Learned estimates of DFT results for possibly hypothetical materials (not calculations).

We ran ML-r2SCAN+rVV10 on Ga40Sb33Se14S13 glass (remark: a learned potential made the glass) and found that its formation energy is -0.25 eV atom⁻¹. When Rb3LiHg2Br8 (space group C2/m) is calculated with ML-r2SCAN+rVV10, the valence-band hole effective mass is 2.13 m_e. When AuGa2 deposited on InP (100) is calculated with ML-r2SCAN with HSE06 band edges (remark: this method failed a lab check), the n-type Schottky barrier is 0.46 eV. We ran ML-r2SCAN with HSE06 band edges on YIn deposited on BP (110) (remark: this method failed a lab check) and found that its n-type Schottky barrier is 1.37 eV. When (SiO2)0.67(WO3)0.22(ZnO)0.11 glass is calculated with ML-r2SCAN+rVV10 (remark: a learned potential made the glass), the tensile modulus is 49.8 GPa. When P42/nmc ZrO2(101) on Pnma LaRhO3(110) is calculated with ML-r2SCAN+rVV10 (remark: this method failed a lab check), the ideal work of separation is 1.87 J m-2. We ran ML-DFT-r2SCAN on a dilute Bi solute in Cu (space group Fm-3m) and found that its E_sol relative to the pure solute element is 1.93 eV. We ran ML-r2SCANh on MgAl2SiC3 (space group P63mc) and found that its predicted band gap is 2.58 eV.